formula	symmetry	method	remark	result
amorphous Co35Fe37Zr14Si14	-	ML-r²SCAN	a learned potential made the glass; the modulus is about 15% above a fully relaxed glass's	Young's modulus of elasticity 145 GPa
tetragonal Cs₂KNbTe₄	#121	ML-r²SCAN+rVV10	without LO-TO splitting	highest phonon wavenumber at q = 0 (without LO–TO splitting) 236 cm^-1